ML estimates for materials that may not exist (not first-principles results)

* rhombohedral Ni3Se2(01-12)/perovskite YScO3(001) contact: ML-r²SCAN+rVV10 with HSE06 band edges (remark: this method failed a lab check) electron barrier height 3.8 eV
* Zn0.625Cd0.375Se0.875Te0.125–In0.75Al0.25As heterointerface, coherently strained to (110)-oriented AlP: ML-HSE06 + SOC (remark: this method failed a lab check) band offset CBM(In0.75Al0.25As) − CBM(Zn0.625Cd0.375Se0.875Te0.125) -0.2 eV
* Ag [P63/mmc], dilute Rh solute: ML-DFT (r2SCAN) solution enthalpy referenced to the pure solute element 0.8 eV
* KGeSe3 [Cc]: ML-DFT (r2SCAN) predicted energy gap 1.7 eV
* Tl2Ta4O11 (thallium tantalum oxide) [C2221]: ML-DFT (r2SCAN) (remark: without LO-TO splitting) highest-frequency Γ mode without LO–TO splitting 945 1/cm
* germanium(IV) sulfide (GeS2) [P21/c], antisite Ge on the S sublattice: ML-r²SCAN with HSE06 band edges (remark: further charges may be stable) (0/-) defect level above the top of the valence band 2.4 eV
* InAl4As5 (indium aluminum arsenide) [Imm2], neutral In vacancy, in the indium-rich limit: ML-r²SCAN+rVV10 formation enthalpy 4.0 eV
* TiCr2 on N-terminated diamond(111): ML-r²SCAN with HSE06 band edges (remark: this method failed a lab check) electron barrier height 3.1 eV
* AgScSnTe3 (silver scandium tin telluride) [Cmcm], (011) surface, from the bulk band edges: ML-r²SCAN+rVV10 ionisation energy 4.8 eV
* Mg24InMo7N31 [P1]: ML-DFT (r2SCAN) valence-band hole effective mass 6 m₀
* Ba7Sc3FePt7O27 [P-1]: ML-hybrid DFT (HSE06) formation energy per atom -2.0 eV per atom
* bilayer Ta2BiS6: ML-r²SCAN+rVV10 (remark: this method failed a lab check) interfacial work of separation 0.32 J m⁻²
* Sr2Sc2O5 [Ima2], Sc and Sr on each other's sites, charge: 0: ML-DFT (r2SCAN) site-exchange energy for two neighboring atoms 2.4 eV
* MgAs2O6 [P-31m]: ML-r²SCAN+U and HSE06 static dielectric constant ε0 10
* (110)-oriented zircon-type neodymium orthovanadate surface, from the bulk band edges: ML-DFT (r2SCAN) (remark: 4f levels left out) ionisation energy 7.9 eV
* KSb (potassium antimonide) [P21/c], Mg-on-Sb substitution: ML-r²SCAN+rVV10 with HSE06 band edges (remark: further charges may be stable) (0/-) defect level above the top of the valence band 0.8 eV